Machine-learning estimates, not calculations

Formula; Method; Remark; Result
VB2(10-12) [P6/mmm]/Hf(10-11) [P6_3/mmc] junction; ML-estimated r²SCAN+rVV10; -; interface separation energy 5.5 J/m²
Pr2O2Te(101) [I4/mmm]/Ca2Ge(001) [Pnma] junction; ML-estimated r²SCAN+rVV10; -; interface separation energy 0.9 J/m²
WN(10-12) [P-6m2]/Sr2PdO3(001) [Immm] junction; ML-estimated r²SCAN+rVV10; this method failed a lab check: work of separation; interface separation energy 2.2 J/m²
Fd-3m LaMg2(100) on Cc Cu2SiS3(010); ML-estimated r²SCAN+rVV10; this method failed a lab check: work of separation; interface separation energy 1.9 J/m²
YPt3(100) [Pm-3m]/Li(110) [Im-3m] junction; ML-estimated r²SCAN+rVV10; -; interface separation energy 3.7 J/m²
Ho2O3(110) [Ia-3]/MoSe2(0001) [P6_3/mmc] junction; ML-estimated r²SCAN+rVV10; -; interface separation energy 0.4 J/m²
interface between NiAl(110) and Mo-terminated Mo3Si(001); ML-estimated r²SCAN+rVV10; this method has passed no lab check, and failed one on pairs that react; work of interfacial separation per unit area 3.3 J/m²
CuZn(110) on VN(110) (rock salt structure); ML-estimated r²SCAN+rVV10; this method has passed no lab check, and failed one on pairs that react; work of interfacial separation per unit area 2.7 J/m²